Machine-learning estimates (not simulated directly).

Sr2Ca3Mg (Cmmm) / ML-r2SCAN, quasi-harmonic to first order / mean linear thermal expansion at 300 K by r2SCAN: 20.3 10⁻⁶/K